Read every value below as a machine-learned estimate of what the stated method would give, not as a calculation or measurement. Some random noise has been added.

Within ML-r2SCAN, the relaxed separation work for Rh(111) deposited over B impurities at 7.5e14 cm⁻² on LiGaO2(010) (β-NaFeO2 structure) (remark: not checked against measurements) comes to about 2.87 J/m2.
What does ML-r2SCAN give for the interfacial work of separation of Pb(111) deposited over 1.14 ML of B on B-ended TaB2(0001) (aluminium diboride structure) (remark: not checked against measurements)? 0.48 J/m².
Here the film-substrate work of separation (including relaxation, with the impurity remaining on the surface where it is more stable) for the Pt3Sn(111)/V-ended aluminium diboride-type VB2(0001) stack with an amount of S equivalent to 0.56 ML between the layers (remark: not checked against measurements) is given by ML-r2SCAN as 0.9 J/m².
The predicted relaxed work of separation (cost per unit area of detaching the film, with the impurity on the more favourable face) for the CuZn(110)-on-Zr-ended 211 MAX-type Zr2SnC(0001) interface carrying N at 1/2 monolayer coverage (remark: this method has passed no lab check, and failed one on pairs that react), using ML-r2SCAN+rVV10, is 1.95 J/m².
Estimated relaxed interfacial work of separation for Al3Sc(111) on NbB(010) (CrB structure) with C at a dose of 1.3e15 cm^-2 trapped beneath the film (remark: this method has passed no lab check, and failed one on pairs that react) (ML-r2SCAN+rVV10): 3.21 J/m2.
The ML-r2SCAN+rVV10 value of the interfacial work of separation for the W(110)/Si-ended Ti3SiC2(0001) (312 MAX structure) interface after the addition of a sheet density of 1.2e15 H atoms per cm² (remark: this method has passed no lab check, and failed one on pairs that react) is 2.3 J/m2.
The ML-r2SCAN data give the relaxed adhesion energy (work per area to split the interface, minimized over which surface keeps the impurity) for C54-type TiSi2(001) covered first with an amount of Mn equivalent to 1.25 ML and then with Na(110) (remark: not checked against measurements) as about 1.4 J/m².
For a film of TiN(001) on ZrO2(210) (polar orthorhombic hafnia structure) with C at an areal density of 4.3 nm^-2 at the interface (remark: this method failed a lab check: a work of adhesion's change between two substrates), we find the ML-r2SCAN+rVV10 relaxed work of adhesion to be 1.2 J/m2.
At the ML-r2SCAN+rVV10 level, the interfacial work of separation for NaF(001) (rock salt structure) coated with W(110), with 0.50 ML of Si at the boundary (remark: this method failed a lab check: a work of adhesion's change between two substrates) is 0.6 J/m².
Modelling a layer of Fe(110) on a substrate of PdCoO2(01-12) (delafossite structure) with Si at 8.1 atoms per nm² sandwiched between them (remark: this method has passed no lab check, and failed one on pairs that react) with ML-r2SCAN+rVV10, one finds that the work of separation after relaxation is about 2.76 J/m2.
The ML-r2SCAN+rVV10 data give the interfacial work of separation for an overlayer of Al(111) on B-ended aluminium diboride-type TaB2(0001) with 1/3 ML of Mg at the buried interface (remark: this method has passed no lab check, and failed one on pairs that react) as 1.83 J/m2.
What does ML-r2SCAN+rVV10 give for the work of separation (relaxed, with the impurity staying on whichever surface gives the lower energy) of an overlayer of NiAl(110) on TiO2-ended SrTiO3(001) (cubic perovskite structure) with 2.2 atoms/nm² of H at the buried interface (remark: this method failed a lab check: a work of adhesion's change between two substrates)? 1.19 J/m².
Density functional theory with ML-r2SCAN+rVV10 puts the relaxed separation work for the Mo(110)/anti-anatase-type Mo2N(001) stack with Ti at an areal density of 1.8 nm^-2 between the layers (remark: this method has passed no lab check, and failed one on pairs that react) at about 4.06 J/m2.
For the relaxed interfacial work of separation for the Pt(111)-on-CaF2(111) (fluorite structure) interface carrying an amount of F equivalent to 0.85 ML (remark: not checked against measurements), the ML-r2SCAN value is about 0.3 J/m².
Within the ML-r2SCAN+rVV10 approximation, the work of separation for Au(001) on TaN-ended Ta2N(10-11) (ε-Fe2N structure) with an amount of B equivalent to 0.82 ML where the two meet (remark: this method has passed no lab check, and failed one on pairs that react) takes the value 2.8 J/m².
